At the ML-DFT-r2SCAN level, n = 3 Ruddlesden–Popper Sr4Ti3O10 shows a predicted E_gap of 2.3 eV.

According to ML-DFT-r2SCAN, rhombohedral NdBO3 (neodymium orthoborate) (R-3c) has an average LTC at 300 K excluding isotope scattering, from r2SCAN Boltzmann transport calculations of 2.6 W/m·K.